compound & space group & method & remark & result \\
\hline
melt-quenched amorphous Mo57Ta24Zr19 & - & ML-DFT-r2SCAN & a learned potential made the glass; the modulus is about 15% above a fully relaxed glass's & Young's modulus 122 GPa \\
Pd3SnP16F48 & R3m & ML-r2SCAN+rVV10 & without LO-TO splitting & highest zone-center phonon 972 cm-1 \\
film of largely disordered Ba3Bi on Al2O3, with 7 O/nm² at the interface & - & ML-DFT-r2SCAN & a learned potential made the glass & unrelaxed work of separation 2.6 J/m² \\
Ba2Sr3Co4As4O17 & P-4 & ML-r2SCAN+U and HSE06 & - & electronic permittivity 3.4 \\
glassy 66.7HfO2·25.8BaO·7.5La2O3 & - & ML-r2SCAN+rVV10 & a learned potential made the glass & formation energy -3.6 eV/atom \\
junction between Al0.8125Ga0.1875P and Al0.5Ga0.5P on a (001) Al0.1875Ga0.8125P substrate & - & ML-HSE06+SOC & this method failed a lab check & hole barrier from the first layer into the second -0.2 eV \\
amorphous SiO2/HfO2 with an oxide layer of 50% Gd and 50% Dy & - & ML-DFT-r2SCAN & a learned potential made the glass; this method failed a lab check; the HfO2 is largely crystalline & threshold shift -0.41 V \\
Si3Ge(112) [diamond structure (110)] deposited on Ag2O(110) [Fm-3m] & - & ML-r2SCAN+rVV10 with HSE06 band edges & - & valence offset (film less substrate) 0.9 eV \\